Estimates, from a fitted model

Columns: ML-estimated fundamental gap [eV]; ML-estimated compression modulus [GPa]; ML-estimated Debye θ [K]
Cs2Na0.8Li0.2TmCl6: 7.3 22.2 193
Sr3Al(FeO3)3: 2.2 142 460
AuIn<sub>5</sub>Te<sub>7.3</sub>P<sub>0.7</sub>: 0.70 33.2 166
Tl<sub>2</sub>Si(ScS<sub>3</sub>)<sub>2</sub> (P-3): 2.1 39.0 233
Na<sub>2</sub>Hg<sub>2</sub>Se<sub>3</sub>: 1.7 26.1 150
LiFeV<sub>2</sub>O<sub>7</sub>: 1.8 72 467
Ag1.6Na0.4FeGaF7: 3.8 71 310
FeRu2Br8: 1.5 15.3 141
Rb<sub>2</sub>MgCr<sub>2</sub>Se<sub>11</sub>: 1.1 21.2 177
Os<sub>0.9</sub>Pd<sub>0.1</sub>SAs: 1.2 166 403
Al<sub>2</sub>FeS<sub>3.1</sub>Se<sub>0.9</sub>: 2.0 46.0 318
Rb<sub>1.9</sub>K<sub>0.1</sub>CuVS<sub>4</sub>: 1.8 22.7 206
RbO0.1Cl0.9: 5.5 17.5 168
Ga2Al2Ag10Se11: 1.5 46.8 175
Na<sub>3</sub>PS<sub>3.3</sub>Se<sub>0.7</sub>: 3.2 26.2 253
NaZn2AlBr2O3: 5.6 34.9 250
Ca3AlP3: 1.8 57 404
CsAsGeO4: 4.5 28.9 249
SrMg2GeSe4: 2.1 48.1 271
Na<sub>0.35</sub>Li<sub>0.15</sub>GePb<sub>1.75</sub>S<sub>4</sub>: 2.1 32.8 197
Si<sub>2</sub>SBr<sub>2</sub>O<sub>10</sub>: 4.6 26.4 324
MgGaFeTe<sub>4</sub>: 1.0 31.0 187
K<sub>2</sub>Ni<sub>3</sub>Ge<sub>5</sub>O<sub>14</sub>: 3.7 78 422
Ga<sub>1.93</sub>Bi<sub>0.07</sub>O<sub>3</sub>: 4.7 183 533
CaMg3ICl7: 6.2 23.0 233
Li<sub>0.6</sub>Ag<sub>1.4</sub>In<sub>2</sub>GeSe<sub>6</sub>: 1.7 34.7 188
Li<sub>9</sub>Mg<sub>2</sub>V<sub>3</sub>Se<sub>14</sub>: 1.6 24.3 201
RbInTe2: 1.9 17.4 141
Mn3Zn2O8: 1.7 173 505
BN0.99S0.01: 5.9 286 1651
Ba0.9Sr0.1Sn2SO8: 4.0 61 329
Mn2.4Pb0.6P2S8: 2.4 36.2 258